| formula | space group | system | theory | surface energy [J/m²] |
|---|---|---|---|---|
| Sc₂AgSi₂ | P4/mbm | (1 0 0) surface | ML-r²SCAN | 1.54 |
| K₃Pd₄Sb₄ | I4/mmm | (0 0 1) surface | ML-r2SCAN+rVV10 | 0.31 |